A fitted model's guesses for possibly hypothetical materials (not first-principles results).

ML-HSE06 with spin-orbit coupling where it matters, averaged at 300 K, over all directions run on AcLaY2O6 (C2, #5), carriers: holes finished: ⟨mh*⟩ (HSE06) = 3.16 m_0
ML-r2SCAN+U+rVV10 run on SrS2O6Cl2 (P-3, #147) finished: hole effective mass mh* = 6.4 m_0
ML-r2SCAN+rVV10 run on Tb(HPN3)(PN3)·2H2O (P2_12_12_1, #19) finished: hole effective mass mh* = 4.6 m_0
ML-r2SCAN+rVV10 run on CsNa2Ag3P2 (R-3m, #166) finished: hole effective mass mh* = 0.48 m_0
ML-r2SCAN run on Na4Zn3V3O12Cl (P-43n, #218) finished: hole effective mass mh* = 16.2 m_0
ML-r2SCAN+rVV10 run on Rb3K4NaBr8 (R-3m, #166) finished: hole effective mass mh* = 4.1 m_0
ML-r2SCAN+rVV10 run on AlTaMoO6 (P2_1/c, #14) finished: hole effective mass mh* = 5.5 m_0
ML-r2SCAN run on Hf2TaO2N3 (Cmcm, #63) finished: hole effective mass mh* = 0.87 m_0
ML-r2SCAN+rVV10 run on H23C26I3N2O7 (P21/c) finished: hole effective mass mh* = 8.3 m_0
ML-r2SCAN+rVV10 run on Rb3Sb2PH12Cl6 (Cm, #8) finished: hole effective mass mh* = 1.71 m_0
ML-r2SCAN+rVV10 run on C12H16O3S (P21) finished: hole effective mass mh* = 10.3 m_0
ML-r2SCAN+rVV10 run on LaBiO3 (P2_1/m, #11) finished: hole effective mass mh* = 1.90 m_0
ML-r2SCAN run on Ag2SnO2F2 (C2/m) finished: hole effective mass mh* = 3.4 m_0
ML-r2SCAN+U+rVV10 run on Rb4VF6 (R-3c, #167) finished: hole effective mass mh* = 47 m_0
ML-r2SCAN+U run on NiMoO4·H2O (C2/c) finished: hole effective mass mh* = 3.3 m_0
ML-r2SCAN+rVV10 run on H33C24N6Cl (C2) finished: hole effective mass mh* = 14.3 m_0
ML-r2SCAN+rVV10 run on Rb2LiYCl6 (Fm-3m, #225) finished: hole effective mass mh* = 1.81 m_0
ML-r2SCAN+U run on Hf5Sn7O24 (P2) finished: hole effective mass mh* = 5.3 m_0
ML-r2SCAN run on NaAcO2 (R-3m, #166) finished: hole effective mass mh* = 2.41 m_0
ML-r2SCAN+rVV10 run on LiHBrCl (Pbcn, #60) finished: hole effective mass mh* = 1.85 m_0
ML-r2SCAN+rVV10 run on Ca2PH (R3c, #161) finished: hole effective mass mh* = 1.17 m_0
ML-r2SCAN run on K2BaPa2O7 (I4/mmm) finished: hole effective mass mh* = 1.88 m_0
ML-r2SCAN+rVV10 run on Bi3TeBr7 (P3m1, #156) finished: hole effective mass mh* = 3.07 m_0
ML-r2SCAN+rVV10 run on YSiO3 (R-3, #148) finished: hole effective mass mh* = 1.28 m_0